formula	functional	remark	work of separation [J/m²]
Re(0001) on W2C(111) (ζ-Fe2N structure)	ML-r²SCAN+rVV10	this method failed a lab check	4.38
AgMg(110) in contact with MgWO4(−111)	ML-r²SCAN+rVV10	this method failed a lab check	0.99
Cd(0001) in contact with Na2O(111)	ML-r²SCAN+rVV10	this method failed a lab check	0.52
Tl(0001) in contact with Ta-terminated Ta2N(10−11)	ML-r²SCAN+rVV10	this method failed a lab check	2.44
Os(0001) on SrO-ended SrTiO3(001) (cubic perovskite structure)	ML-r²SCAN+rVV10	this method failed a lab check	0.82
Os(0001) in contact with B-terminated TaB2(0001)	ML-r²SCAN+rVV10	this method failed a lab check	4.40
Hf(0001) in contact with YAlO3(010)	ML-r²SCAN+rVV10	this method failed a lab check	3.08
Zn(0001) in contact with TiC(001)	ML-r²SCAN+rVV10	this method failed a lab check	1.53